Within ML-r2SCAN+rVV10, the CoAl(110)/Li<sub>2</sub>O(110) (antifluorite structure) interface (remark: this method failed a lab check) is found to have a W<sub>sep</sub> of 1.3 J/m².
amorphous S48Ge52 was studied in ML-r2SCAN+rVV10 (remark: a learned potential made the glass), where its tensile modulus equals 36 GPa.
Within ML-r2SCAN, Sc<sub>2</sub>Si<sub>3</sub>Mo<sub>5</sub>Pd (Fm-3m) is found to have a formation energy from the elements of -0.4 eV atom⁻¹.
Within ML-r2SCAN+rVV10, ThTl2I6 (C2/c, #15) is found to have an effective hole mass of 1.4 m₀.
A (102) slab of MgCdSe<sub>2</sub> (P-4m2) was studied in ML-r2SCAN+rVV10, where its ionization potential (IP) equals 6.2 eV.
VNi<sub>12</sub>Zn<sub>3</sub> (P4/mmm) was studied in ML-r2SCAN, where its B<sub>0</sub> equals 203 GPa.
Within ML-r2SCAN, Al<sub>2</sub>O<sub>3</sub>–ZrO<sub>2</sub>–Na<sub>2</sub>O glass (41.6 mol% Al<sub>2</sub>O<sub>3</sub>, 40 mol% ZrO<sub>2</sub>, 18.4 mol% Na<sub>2</sub>O) (remark: a learned potential made the glass) is found to have a static dielectric constant ε<sub>0</sub> of 11.
A (0001) slab of La<sub>3</sub>Si<sub>2</sub>C<sub>2</sub> (R-3m) was studied in ML-PBEsol, where its work function equals 2.8 eV.